# Neural-network predictions for known or invented materials (not simulated directly)

Calculations on johannsenite (CaMnSi<sub>2</sub>O<sub>6</sub>) with ML-r2SCAN+U yield a log moment slope with log volume of 0.04. With ML-r2SCAN+U, we obtain for Ni<sub>4</sub>LuO<sub>8</sub> (space group C2/m) a log moment slope with log volume of 0.59. Calculations on CoCuRu<sub>2</sub> (space group P4/mmm) with ML-r2SCAN yield a log moment slope with log volume of 1.29. With ML-r2SCAN, we obtain for GaRuSbO6 (space group P42nm) a log moment slope with log volume of 0.27. Calculations on CrSb<sub>2</sub>Mo<sub>3</sub>Rh<sub>6</sub> (space group P-1) with ML-r2SCAN yield a log moment slope with log volume of 1.33. Calculations on Zr<sub>4</sub>Mn<sub>6</sub>ZnCu (space group Pmm2) with ML-r2SCAN yield a log moment slope with log volume of 1.18. Calculations on Mn3NiZn4 (space group P4/mmm) with ML-r2SCAN yield a log moment slope with log volume of 0.70. Calculations on Mn<sub>13</sub>Ni<sub>2</sub> (space group P-1) with ML-r2SCAN yield a log moment slope with log volume of 0.71. Calculations on VSiAs (space group P4/nmm) with ML-r2SCAN yield a log moment slope with log volume of 7.06. Calculations on Ba<sub>3</sub>CoTi<sub>2</sub>O<sub>9</sub> (space group P-3m1) with ML-r2SCAN+U yield a log moment slope with log volume of 1.08. With ML-r2SCAN, we obtain for MnRhPtSn (space group I-4m2) a log moment slope with log volume of 0.33. With ML-r2SCAN, we obtain for Y2Cr3Al (space group R-3m) a log moment slope with log volume of 0.73. With ML-r2SCAN, we obtain for Ca2CoNi2 (space group Amm2) a log moment slope with log volume of 0.79. With ML-r2SCAN, we obtain for Mg<sub>2</sub>MnNi<sub>2</sub> (space group Immm) a log moment slope with log volume of 0.50. Calculations on Co<sub>5</sub>W (space group C2/m) with ML-r2SCAN yield a log moment slope with log volume of 1.12. Calculations on Zr<sub>6</sub>CrAl<sub>2</sub> (space group P-62m) with ML-r2SCAN yield a log moment slope with log volume of 2.21. Calculations on FeNi3Te12Ru10 (space group Cmmm) with ML-r2SCAN yield a log moment slope with log volume of 0.88. With ML-r2SCAN, we obtain for SrNi<sub>4</sub>Pt<sub>8</sub> (space group I4/mmm) a log moment slope with log volume of 1.05. Calculations on ZnFeRhIn (space group F-43m) with ML-r2SCAN yield a log moment slope with log volume of 0.54. With ML-r2SCAN, we obtain for Ca<sub>4</sub>Co<sub>3</sub>Pd (space group P4/mmm) a log moment slope with log volume of 0.64. Calculations on MnTiTaO<sub>6</sub> (space group P4<sub>2</sub>nm) with ML-r2SCAN+U yield a log moment slope with log volume of 0.28. Calculations on MgCo<sub>3</sub>Ru<sub>2</sub>Rh<sub>2</sub> (space group P3m1) with ML-r2SCAN yield a log moment slope with log volume of 0.92. With ML-r2SCAN, we obtain for Ni<sub>3</sub>Au<sub>2</sub>Sn<sub>2</sub> (space group R-3m) a log moment slope with log volume of 4.94. Calculations on TaCrB4 (space group Immm) with ML-r2SCAN yield a log moment slope with log volume of 2.02. With ML-r2SCAN+U, we obtain for KCoF<sub>3</sub> (space group Pm-3m) a log moment slope with log volume of 0.07. With ML-r2SCAN, we obtain for CoGaRh (space group I4/mmm) a log moment slope with log volume of 0.64. Calculations on AlSnMoO<sub>6</sub> (space group P4<sub>2</sub>nm) with ML-r2SCAN+U yield a log moment slope with log volume of 0.50. Calculations on Ba<sub>8</sub>NiP<sub>2</sub> (space group I4mm) with ML-r2SCAN+rVV10 yield a log moment slope with log volume of 0.30. Calculations on Fe2KP (space group Pmmn) with ML-r2SCAN yield a log moment slope with log volume of 0.45. With ML-r2SCAN, we obtain for GaFe<sub>2</sub>C<sub>6</sub> (space group Immm) a log moment slope with log volume of 1.91. With ML-r2SCAN, we obtain for MnPt<sub>3</sub>Al<sub>2</sub> (space group P-3m1) a log moment slope with log volume of 0.35. With ML-r2SCAN+U, we obtain for B<sub>2</sub>NiF<sub>6</sub> (space group P4<sub>2</sub>/mnm) a log moment slope with log volume of -0.01.